Task: estimate the ML-r2SCAN+D3 result for amorphous germanium-silicon-tellurium-selenium (15 at.% Ge, 15 at.% Si, 45 at.% Te and 25 at.% Se) (remark: a learned potential made the glass).
Answer: estimated band gap excluding tail states 1.24 eV